ML-r2SCAN meta-GGA predicts that BeGaAl2SiN5 (space group C2221) has an ion-clamped dielectric constant (r²SCAN) of 4.52. ML-r2SCAN meta-GGA gives the AlAs<sub>4</sub>GeHgIn (110) surface (space group #82) an ionization potential (IP) of 5.21 eV. ML-r2SCAN meta-GGA predicts that CoSi2 on F-terminated diamond(001) has a specific interface energy γ<sub>i</sub> of -2.32 J m⁻². ML-r²SCAN+U gives O<sub>15</sub>W<sub>8</sub> (space group #2) a ΔH<sub>f</sub> of -1.94 eV per atom.